crystal, functional, remark, mean coordination of the cations
"amorphous AlSiBOxNy (Al:Si:B = 48:41:11, O:N = 68:32)", ML-r²SCAN+rVV10, a learned potential made the glass, 4.06
amorphous Y0.49W0.27Nb0.24O2.145, ML-r²SCAN+rVV10, a learned potential made the glass, 6.12